These calculated values have been blurred a little, so none is exact

Formula; Symmetry; Case; Functional; Result
polar orthorhombic HfO2; -; first-neighbour pair formed by one C atom in place of a host O atom and F at a site normally held by O; approximate HSE06; binding energy for all-neutral constituents 2.52 eV
α-Al2O3; R-3c; nearest-neighbor pair of substitutional Zr on the Al sublattice and a Zr atom occupying an Al site; approximate HSE06; transition level above valence band (0/-1) 6.45 eV
wurtzite GaN; P63mc; single B atom replacing Ga adjacent to S occupying one N site; approximate HSE06; binding energy of the complex formed via B_Ga(0) + S_N(+1) → B_Ga–S_N(+1) 0.37 eV